Surrogate-model predictions

When P-3m1 Ta2C(10-10) on Fm-3m Ag(110) is calculated with surrogate r²SCAN+rVV10, the work of separation (WoS) is 3.06 J/m².
When CaWO4(001) (I4_1/a) with a Ba3Nb2O8(0001) (R-3m) overlayer is calculated with surrogate r²SCAN+rVV10, the work of separation (WoS) is 0.48 J/m².
When CuInSe2(101) (I-42d) with a SrBi2O4(100) (C2/m) overlayer is calculated with surrogate r²SCAN+rVV10, the work of separation (WoS) is 0.33 J/m².
When the Tl(0001)–PdSi(011) interface is calculated with surrogate r²SCAN+rVV10 (remark: this method has passed no lab check, and failed one on pairs that react), the interfacial cleavage energy is 1.4 J/m².
We ran surrogate r²SCAN+rVV10 on Nb3Pt(100) (Pm-3n) with a HfMo2(100) (Fd-3m) overlayer and found that its work of separation (WoS) is 6.06 J/m².
When Fm-3m K2Pt(110) on I-42d CuInTe2(110) is calculated with surrogate r²SCAN+rVV10, the work of separation (WoS) is 0.92 J/m².
We ran surrogate r²SCAN+rVV10 on Cu2CdSiS4(010) (Pmn2_1) with a NiSi(011) (Pnma) overlayer (remark: this method failed a lab check: work of separation) and found that its work of separation (WoS) is 1.07 J/m².
We ran surrogate r²SCAN+rVV10 on LaGa2(0001) (P6/mmm) with a FePt(001) (P4/mmm) overlayer and found that its work of separation (WoS) is 3.7 J/m².
We ran surrogate r²SCAN+rVV10 on P6/mmm YB2(10-11) on P3121 GaPO4(0001) (remark: this method failed a lab check: work of separation) and found that its work of separation (WoS) is 2.68 J/m².
When Fd-3m Ge(110) on Cc BiScO3(010) is calculated with surrogate r²SCAN+rVV10, the work of separation (WoS) is 1.35 J/m².
When YB2(10-10) (P6/mmm) with a ZrSi2(021) (Cmcm) overlayer is calculated with surrogate r²SCAN+rVV10, the work of separation (WoS) is 3.85 J/m².
We ran surrogate r²SCAN+rVV10 on P42/mnm RuO2(110) on R-3m AgScO2(01-12) (remark: this method failed a lab check: work of separation) and found that its work of separation (WoS) is 1.81 J/m².
When BaPd(010) (Cmcm) with a DyH2(111) (Fm-3m) overlayer is calculated with surrogate r²SCAN+rVV10, the work of separation (WoS) is 0.82 J/m².
When Im-3m Nb(110) on I41md NbP(001) is calculated with surrogate r²SCAN+rVV10, the work of separation (WoS) is 4.64 J/m².
We ran surrogate r²SCAN+rVV10 on CuTe(001) (Pmmn) with a La2BiO2(101) (I4/mmm) overlayer and found that its work of separation (WoS) is 0.75 J/m².
We ran surrogate r²SCAN+rVV10 on Pmmn Cu3Ge(100) on C2/c CaAl4O7(100) (remark: this method failed a lab check: work of separation) and found that its work of separation (WoS) is 0.66 J/m².
When LiI(110) (Fm-3m) with a Bi(01-12) (R-3m) overlayer is calculated with surrogate r²SCAN+rVV10 (remark: this method failed a lab check: work of separation), the work of separation (WoS) is 0.2 J/m².
When Ba3P4(110) (Fdd2) with a TaB2(10-12) (P6/mmm) overlayer is calculated with surrogate r²SCAN+rVV10 (remark: this method failed a lab check: work of separation), the work of separation (WoS) is 2.26 J/m².
When Pm-3m ScRh3(110) on Pm-3m BaMoO3(100) is calculated with surrogate r²SCAN+rVV10, the work of separation (WoS) is 2.86 J/m².
We ran surrogate r²SCAN+rVV10 on SiTe2(0001) (P-3m1) with a HfIr3(111) (Pm-3m) overlayer and found that its work of separation (WoS) is 2.44 J/m².
We ran surrogate r²SCAN+rVV10 on HfO2(111) (Fm-3m) with a Pt6Si5(001) (P2_1/m) overlayer (remark: this method failed a lab check: work of separation) and found that its work of separation (WoS) is 1.48 J/m².
We ran surrogate r²SCAN+rVV10 on V6Si5(010) (Ibam) with a Cu3Sn(100) (Pmmn) overlayer and found that its work of separation (WoS) is 2.72 J/m².
We ran surrogate r²SCAN+rVV10 on the Al(001)–Mo2C(111) interface (remark: this method has passed no lab check, and failed one on pairs that react) and found that its interfacial cleavage energy is 3.46 J/m².
When RbCl(100) (Fm-3m) with a FeBO3(10-14) (R-3c) overlayer is calculated with surrogate r²SCAN+rVV10, the work of separation (WoS) is 0.41 J/m².